{"formula": "amorphous Si37Ca23Nb22Al18 oxide", "xc": "ML-DFT-r2SCAN", "remark": "a learned potential made the glass", "ε_s": 9}